Surrogate-model predictions

Task: estimate the estimated r2SCAN result for interstitial F, q = +1 in zinc-blende CdTe.
Answer: kinetic barrier to long-range diffusion 0.78 eV

Task: estimate the ML-predicted r2SCAN result for Sb on interstitial sites with charge +3 in Cu2O (cuprite).
Answer: migration enthalpy 0.94 eV